Q: What does ML-r²SCAN give for Gd₂YMg₃Ga₄Ge₆Au₅ in #166?
A: The bulk modulus B is 82 GPa.

Q: What does ML-r²SCAN give for ZrO(MoO₄) in #62?
A: The bulk modulus B is 83 GPa.

Q: What does ML-r²SCAN+rVV10 give for C₇H₇CoNO₆ in #15?
A: The bulk modulus B is 29 GPa.

Task: estimate the ML-r²SCAN result for MgZr2Pt in P4mm.
Answer: bulk modulus B 101 GPa

Q: What does ML-r²SCAN give for Ta₄RhIr in #97?
A: The bulk modulus B is 256 GPa.

Q: What does ML-r²SCAN give for Ge₂ScAlSe₅ in #36?
A: The bulk modulus B is 26 GPa.

Q: What does ML-r²SCAN give for MgSc₇InGaB₃ in #12?
A: The bulk modulus B is 77 GPa.

Q: What does ML-r²SCAN give for ordered Mg₁.₇₅Cd₀.₂₅BN₂Cl in #15?
A: The bulk modulus B is 72 GPa.

Task: estimate the ML-r²SCAN result for Pb3Al10GeO20 in Ccce.
Answer: bulk modulus B 113 GPa

Q: What does ML-r²SCAN give for W₃VRu₂ in #65?
A: The bulk modulus B is 299 GPa.

Task: estimate the ML-r²SCAN result for Ti₅W₄Pd in #123.
Answer: bulk modulus B 191 GPa

Task: estimate the ML-r²SCAN+rVV10 result for Mg2SnSeO3 in Cmc21.
Answer: bulk modulus B 88 GPa

Task: estimate the ML-r²SCAN result for ordered Sr₃Al₃.₅In₀.₅Cu₂ in #139.
Answer: bulk modulus B 41 GPa

Q: What does ML-r²SCAN give for Sc6MoSb2 in P-62m?
A: The bulk modulus B is 76 GPa.

Task: estimate the ML-r²SCAN result for Ta₅Ga₂Sb in #69.
Answer: bulk modulus B 193 GPa

Task: estimate the ML-r²SCAN+rVV10 result for germanous oxide in #64.
Answer: bulk modulus B 24 GPa

Q: What does ML-r²SCAN give for Fe₃Co₆NiGa₂ in #164?
A: The bulk modulus B is 195 GPa.

Task: estimate the ML-r²SCAN+rVV10 result for Mg₃BN₂I₃ in #20.
Answer: bulk modulus B 29 GPa

Task: estimate the ML-r²SCAN+U result for RuV2O5 in R-3m.
Answer: bulk modulus B 233 GPa

Q: What does ML-r²SCAN give for Na₂MnF₉ in #150?
A: The bulk modulus B is 22 GPa.

Q: What does ML-r²SCAN give for Sr₄Sn₃O₁₀ in #139?
A: The bulk modulus B is 148 GPa.

Q: What does ML-r²SCAN give for Sr₃Ta₃Zn₄AgPt₆ in #12?
A: The bulk modulus B is 109 GPa.

Q: What does ML-r²SCAN+rVV10 give for Fr2PoBr6 in Fm-3m?
A: The bulk modulus B is 15 GPa.

Q: What does ML-r²SCAN give for InPd₇ in #139?
A: The bulk modulus B is 174 GPa.